Surrogate-model predictions

surrogate hybrid DFT (HSE06) run on zinc-blende Si0.5Ge0.5 [#216], substitutional N on the Ge site adjacent to substitutional P on the Si site (N_Ge–P_Si), ordered alloy finished: binding energy E_b (energy cost of separating the pair) for n-type limit, E_F = E_c = 1.22 eV
estimated hybrid DFT (HSE06) run on monoclinic ZnGaInO4 [#10], substitutional Ca on the In site adjacent to an In vacancy (Ca_In–V_In), ordered alloy (remark: shallow levels aren't counted) finished: charge-state transition level (1−/3−) referenced to the VBM = 1.7 eV
surrogate hybrid DFT (HSE06) run on cubic Y2O3 [#206], substitutional C on the O site adjacent to substitutional Ge on the Y site (C_O–Ge_Y) finished: binding energy E_b (energy cost of separating the pair) for (C_O-Ge_Y)^3- from C_O^2- + Ge_Y^1- = 0.68 eV
ML-predicted hybrid DFT (HSE06) run on monoclinic HfO2 [#14], substitutional Na on the Hf site adjacent to substitutional Sn on the Hf site (Na_Hf–Sn_Hf) finished: binding energy E_b (energy cost of separating the pair) for (Na_Hf-Sn_Hf)^1+ from Na_Hf^1+ + Sn_Hf^0 = 0.17 eV
surrogate hybrid DFT (HSE06) run on GaN, substitutional Al on the Ga site adjacent to substitutional Te on the N site (Al_Ga–Te_N) finished: binding energy E_b (energy cost of separating the pair) for E_F = E_v + E_g/2 = 0.04 eV
estimated hybrid DFT (HSE06) run on AlN, substitutional Y on the Al site adjacent to the Fe interstitial (Y_Al–Fe_i) (remark: shallow levels aren't counted) finished: charge-state transition level (0/1−) under the CBM = 0.01 eV
ML-hybrid DFT (HSE06) run on MgO, substitutional Al on the Mg site adjacent to the Fe interstitial (Al_Mg–Fe_i) finished: binding energy E_b (energy cost of separating the pair) for (Al_Mg-Fe_i)^1- from Al_Mg^1+ + Fe_i^0 + 2 e⁻ = 0.43 eV
surrogate hybrid DFT (HSE06) run on GaAs, diffusion of interstitial Be, neutral finished: migration barrier = 0.82 eV